Predictions of a model fitted to DFT for real and hypothetical materials (not simulated directly):

formula, space group, system, functional, remark, result
Ca21La8Fe3Si28Ge4, P-6m2, (11-20) slab, an ML model of the study of adsorption in HSE06+D4 (starting from r2SCAN's structures), -, Cl adsorption energy (HSE06+D4) -2.88 eV
NbZn2, I4/mmm, -, ML-r2SCAN, -, average linear thermal expansivity at room temperature 12.2 ppm/°C
ZnAl3, Pm-3m, (111) slab, ML-r2SCAN, -, surface energy γ 0.83 J/m2
"Hf3Mg/a-HfO2, interfacial oxygen 4.5 nm⁻²", -, -, ML-r2SCAN, a learned potential made the glass; this method failed a lab check, EWF 3.44 eV
AgSeS3, P2_12_12_1, -, ML-r2SCAN+rVV10, -, E_form 0.04 eV per atom
Zn2TeS, P3m1, (0001) surface, ML-r2SCAN+rVV10, -, ionization potential (IP) 5.38 eV
amorphous Hf0.87Al0.07Si0.06O0.79N0.79, -, -, ML-r2SCAN+rVV10, a learned potential made the glass, dens. 9.39 g/cm^3
β-Al0.25In0.25Ga1.5O3/β-Al0.75Ga1.25O3 on β-Al1.5In0.25Ga0.25O3(001), -, -, an ML model of a dielectric-dependent hybrid with spin–orbit coupling, this method failed a lab check, electron barrier from the first layer into the second layer 0.70 eV
CaO(100) (Fm-3m) on a La2SiO5(10-1) (P2_1/c) substrate, -, -, ML-r2SCAN+rVV10, this method failed a lab check, work of separation W_sep 0.82 J/m2
ScAlN2(010) (Pmc2_1) [wurtzite (10-10)]/Sr2Sn(100) (Pnma), -, -, ML-r2SCAN+rVV10 with HSE06 band edges, -, hole barrier from the film into the substrate -2.32 eV
Na7YTmNb2O13, Cm, -, ML-HSE06, 4f levels left out, predicted bandgap energy 1.77 eV
Y2InFe5B2, P4/mbm, -, ML-r2SCAN, -, predicted bandgap energy 0.00 eV